Estimated by a model fitted to DFT

| Compound | System | Functional | Result |
|---|---|---|---|
| cubic BN | nearest-neighbor pair of a Cl interstitial and Mn substituting for B | ML-HSE06 | binding energy (positive if they attract) (Fermi level at mid-gap) 1.98 eV |
| 2H-WS2 | nearest-neighbour configuration of an extra Li atom between lattice sites and Nb at a site normally held by W | estimated HSE06 | binding energy (attraction positive) for Nb_W(-1) + Li_i(+1) → Nb_W–Li_i(0) 0.46 eV |
| c-Si | nearest-neighbor pair of a Co_i interstitial and antimony at a silicon site | ML-estimated HSE06 | binding energy (positive if they attract) (Sb_Si(+1) + Co_i(0) → Sb_Si–Co_i(+1)) -0.11 eV |
| β-Si3N4 | nearest-neighbor pair of Y substituting for Si and substitutional Hf on the Si sublattice | ML-predicted HSE06 | binding energy in the neutral charge state 0.24 eV |